Compound	Symmetry	Case	Method	Remark	Result
SnBi8Ge7Se20	#156	H at an interstitial site (H_i)	ML-r2SCAN+rVV10 with HSE06 band edges	further charges may be stable	ε(+1/0) − Ev 0.78 eV
YSb3O9	#11	-	ML-HSE	-	estimated bandgap energy 3.39 eV
AgTiO2	R3m	-	ML-r2SCAN+U	-	compression modulus 154 GPa
amorphous 96HfO2–4SiO2 (mol%)	-	-	ML-r2SCAN+rVV10	a learned potential made the glass	energy of formation -3.70 eV per atom
In2Ga9Al	P4/mmm	(102) surface	ML-r²SCAN	-	vacuum work function 4.12 eV
TiScBiCaO6	#146	(02-21)-oriented surface	ML-r²SCAN	-	γ_surf 1.15 J/m^2
HfTa4Nb2	Ama2	-	ML-r²SCAN	-	elastic shear modulus 46.9 GPa
amorphous Sb12Ga4Se84	-	-	ML-r²SCAN	a learned potential made the glass	static relative permittivity εr 13.2
NaRb4H5	Immm	-	ML-r2SCAN+rVV10	-	mh* 1.34 m_e
BaCaMg2Si2	P-3m1	-	ML-HSE	-	estimated bandgap energy 0.00 eV
GaNiPt3	#63	(170)-oriented surface	ML-r²SCAN	-	γ_surf 1.66 J/m^2
Sr2PdPt3Ga4	P-4m2	-	ML-r²SCAN	-	intraband plasma frequency 4.50 eV
GaTaBa2Sb4	#82	(100)-oriented surface	ML-r²SCAN	-	ionization energy 4.25 eV
CdTe(110)–Zr interface	-	-	ML-r²SCAN	-	interfacial energy σ -0.13 J/m^2
amorphous 57.5Ta2O5–42.5SiO2 (mol%)	-	-	ML-r2SCAN+rVV10	a learned potential made the glass	density 6.08 g/cc
crystalline BaY/a-Al2O3 stack, with 4.5 O/nm² at the interface	-	-	ML-r²SCAN	a learned potential made the glass; this method failed a lab check	effective metal work function 3.03 eV
amorphous 47.4SnO2–19.9In2O3–24.4WO3–8.3Al2O3 (mol%)	-	-	ML-r2SCAN with HSE06's shift	a learned potential made the glass; this method failed a lab check	estimated Tauc optical gap 3.47 eV
Sn2Cu6Sb	#166	-	ML-r²SCAN	-	E_f 0.09 eV per atom
R-3m NaHoS2(10-14) on P-3m1 Ge2Sb2Te5(0001)	-	-	ML-r2SCAN+rVV10 with HSE06 band edges	4f levels left out	valence band step from Ge2Sb2Te5 to NaHoS2 -1.05 eV
Bi2Te3(0001) (R-3m)/Bi2Al4O9(100) (Pbam) heterostructure	-	-	ML-r2SCAN+rVV10 with HSE06 band edges	-	valence band step from Bi2Al4O9 to Bi2Te3 0.49 eV
Sn7HgBi8Se20	#156	-	ML-HSE	-	estimated bandgap energy 0.52 eV
ZnPdSr2	#191	(30-31)-oriented surface	ML-r²SCAN	-	DFT-r2SCAN adsorption energy of atomic fluorine -2.96 eV
amorphous Sb58Mg36Ti6 oxide	-	-	an ML model of a learned potential	-	density 4.22 g/cc
B3AsIr2Pt4	#166	-	ML-r²SCAN	-	elastic shear modulus 62 GPa